Estimates, from a fitted model

# ML-estimated bulk modulus B [GPa]; ML-estimated energy of formation [eV/atom]; ML-estimated Debye temperature θ_D [K]; ML-estimated mean atomic volume [Å³]
cubic KTa₂O₆ [Fd-3m] = 160 -2.98 404 14.06
tetragonal CoRh₁.₆Pd₀.₄ [I4/mmm] = 220 -0.01 400 13.22
NH₄V₄O₆I = 72 -1.73 382 11.39
rhombohedral MnTiSe₃ [R-3] = 48 -1.06 241 21.2
NaTb₃In₄Ge₂O₁₅ = 140 -2.56 402 13.05
CoNiO₃ = 170 -1.20 499 9.21
InP3H6O6 = 19 -1.31 287 12.31
TlP = 55 0.00 201 26.1
NaNi₂F₆ = 61 -2.32 373 11.84
Ti3Si0.19Ge0.81C2 = 180 -0.91 729 12.21
Ba2CN3 [Cmce] = 62 -0.98 227 19.10
Pd3Re = 230 0.00 348 14.43
HfCoGeC = 190 -0.55 379 13.06
PbBiO₂F = 53 -1.59 196 17.16
ZnBi₂Se₄ = 38 -0.45 176 27.1
Pr₃PO₇ = 130 -3.54 398 14.17